Ga3In (space group I4/mmm, tetragonal) by ML-r²SCAN+rVV10 -> bulk elastic modulus 55 GPa
ZnMgS2 (space group Pmn2_1, orthorhombic) by ML-r²SCAN+rVV10 -> lattice contribution to the thermal conductivity at 300 K (directional average, single isotope per element, r2SCAN + BTE) 15 W/m-K
cubic ZnS(110)/zinc-blende ZnTe(110) junction by ML-r²SCAN+rVV10 (remark: this method failed a lab check) -> separation work 0.3 J/m²
Ga4Cu3IrY2 (space group P-4m2, tetragonal) by ML-r²SCAN -> plasma frequency 4.8 eV
monolayer PdSe2 on CuZn(110) by ML-r²SCAN+rVV10 with HSE06 band edges (remark: this method failed a lab check) -> Schottky barrier Φ_n 0.9 eV
amorphous niobium hafnium oxide (Hf/(Nb+Hf) = 0.38) by ML-r²SCAN (remark: a learned potential made the glass) -> dielectric constant κ (static) 20
1L-WS2–a-Ho0.9Hf0.1O1.33N0.15 interface by ML-r²SCAN with hybrid band edges (remark: a learned potential made the glass; this method failed a lab check; 4f levels left out) -> conduction band offset (insulator relative to the semiconductor) 2.9 eV
TaMnO4 (space group I4_1md, tetragonal), (100) face, from the bulk band edges by ML-r²SCAN+U -> ionisation energy 6.8 eV
LiHfSiAs (space group P4/nmm, tetragonal), (102) face by ML-r²SCAN+rVV10 -> surface formation energy 1.3 J/m²
GaAs0.375P0.5Sb0.125/AlAs0.3125P0.6875 on Si0.6875Ge0.3125(001) by ML-HSE06+SOC (remark: this method failed a lab check) -> conduction band offset (second layer relative to the first layer) -0.5 eV
Ca2Ge2S5 (space group Cmc2_1, orthorhombic) by ML-r²SCAN+rVV10 -> CBM effective mass 0.6 mₑ
Si6F3Sb (space group P1, triclinic) by ML-r²SCAN -> predicted band gap E_g 1.0 eV
La7Y4NiAg3Pd3 (space group P4/mmm) by ML-r²SCAN -> modulus of rigidity (G) 19 GPa
TaAlO4 (space group P2/c, monoclinic), (001) face, from the bulk band edges by ML-r²SCAN -> ionisation energy 8.2 eV
BeK2SiS4 (space group C2, monoclinic), S-site F (FS) by ML-r²SCAN+rVV10 with HSE06 band edges (remark: further charges may be stable) -> charge-state transition level (0/-) referenced to the VBM 2.9 eV
crystalline W3CuC4 on amorphous HfO2 by ML-r²SCAN (remark: a learned potential made the glass) -> unrelaxed work of separation 1.5 J/m²
V2Ta2Mg2O9 (space group P-3c1, trigonal) by ML-r²SCAN -> bulk elastic modulus 173 GPa
ZnInPSe (space group R3m), (11-20) surface by ML-r²SCAN -> surface formation energy 0.6 J/m²
AuMgRbS2 (space group Cmme, orthorhombic) by ML-HSE06 -> electronic dielectric constant 4.3
CrOF (space group Cmcm) by ML-r²SCAN+U+rVV10 (remark: without LO-TO splitting) -> maximum zone-center phonon frequency (no LO-TO splitting) 679 cm⁻¹
WSb (space group Cmmm), (131) surface by ML-r²SCAN -> work function φ 4.5 eV
Cr8SbO32P7 (space group P1, triclinic), (101) face by ML-r²SCAN+U -> surface formation energy 0.8 J/m²
AlCo6Mn5 (space group Cmmm, orthorhombic) by ML-r²SCAN -> plasma frequency 2.8 eV
Ga3Co5Ge2 (space group Cmcm, orthorhombic), interchange of one Ga atom and one Co atom, charge: 0 by ML-r²SCAN -> antisite pair formation energy (nearby sites) 1.3 eV
a-As-S-Se (20 at.% S and 12 at.% Se, balance As) by ML-r²SCAN+D3 (remark: a learned potential made the glass) -> ΔE_form 0.0 eV atom⁻¹
Ba38H30Ge2O2Pt (space group P-1) by ML-HSE06 -> predicted band gap E_g 0.1 eV
B10F16O2S2 (space group C2/c, monoclinic) by ML-HSE06 -> predicted band gap E_g 4.3 eV
a-AsS9 by an ML model of a learned potential -> mass per unit volume 2.2 g/cm3
CdSe/InSb, strained to InP (001) by ML-HSE06+SOC (remark: this method failed a lab check) -> valence band offset (first layer relative to the second layer) -1.8 eV
HfN(100)/1L-PtTe2 by ML-r²SCAN+rVV10 with HSE06 band edges (remark: this method failed a lab check) -> Schottky barrier Φ_n 0.7 eV
β-Ga2O3/β-LuIn0.5Ga0.5O3, strained to β-Ga2O3 (001) by an ML model of a dielectric-dependent hybrid+SOC (remark: this method failed a lab check) -> valence band offset (first layer relative to the second layer) -0.4 eV
BiCo2Ti2Sb (space group Pm, monoclinic), H interstitial defect (H_i) by an ML model of the study of a defect (r²SCAN, against HSE06's band edges) (remark: further charges may be stable) -> mid-gap defect formation energy in the most favourable chemical-potential limit 1.1 eV